Machine-learning estimates, not calculations

We ran ML-estimated HSE06 on In on Hf's site next to a vacancy of O in ferroelectric orthorhombic HfO2 and found that its binding energy of the pair in charge state -1 is 1.01 eV.